Estimated by a model fitted to DFT

* Ir(111) on a Nb<sub>3</sub>B<sub>4</sub>(001) substrate: ML-predicted r2SCAN+rVV10 work of separation 5.5 J/m²
* ZrSi<sub>2</sub>(001) on an Er<sub>2</sub>O<sub>2</sub>Se(0001) substrate: ML-predicted r2SCAN+rVV10 (remark: this method failed a lab check: work of separation) work of separation 1.4 J/m²
* PdCoO<sub>2</sub>(0001) on a TmIn<sub>3</sub>(111) substrate: ML-predicted r2SCAN+rVV10 work of separation 4 J/m²
* Pm-3m MgPd(110) on Fm-3m BaS(100): ML-predicted r2SCAN+rVV10 (remark: this method failed a lab check: work of separation) work of separation 1 J/m²
* ScAlO<sub>3</sub>(001) on a BaS<sub>3</sub>(001) substrate: ML-predicted r2SCAN+rVV10 work of separation 0.3 J/m²
* P4/nmm CuMnAs(001) on C2/m TaSb2(10-1): ML-predicted r2SCAN+rVV10 work of separation 2 J/m²
* CeO<sub>2</sub>(111) on a Ca<sub>4</sub>Sb<sub>2</sub>O(001) substrate: ML-predicted r2SCAN+rVV10 work of separation 0.9 J/m²
* Pd(111) on a TmAu(110) substrate: ML-predicted r2SCAN+rVV10 work of separation 4 J/m²
* interface between Cd(0001) and VB(111): ML-predicted r2SCAN+rVV10 (remark: this method has passed no lab check, and failed one on pairs that react) work of separation 1.9 J/m²
* P-6m2 LiPd(0001) on I41/amd Sn(110): ML-predicted r2SCAN+rVV10 work of separation 2.2 J/m²
* FeGa<sub>3</sub>(101) on a MgCl<sub>2</sub>(0001) substrate: ML-predicted r2SCAN+rVV10 work of separation 0.2 J/m²
* R-3m B(11-20) on P2/c MgWO4(110): ML-predicted r2SCAN+rVV10 work of separation 2.5 J/m²
* WN(10-12) on a Sb<sub>2</sub>S<sub>3</sub>(100) substrate: ML-predicted r2SCAN+rVV10 (remark: this method failed a lab check: work of separation) work of separation 2.4 J/m²
* Im-3m Na(111) on P63/mmc Ta3AlC2(0001): ML-predicted r2SCAN+rVV10 work of separation 1.4 J/m²
* Pm-3m VTc(111) on Fm-3m ZrO2(110): ML-predicted r2SCAN+rVV10 (remark: this method failed a lab check: work of separation) work of separation 2.7 J/m²
* NbRu(111) on an AlN(10-10) substrate: ML-predicted r2SCAN+rVV10 (remark: this method failed a lab check: work of separation) work of separation 2.6 J/m²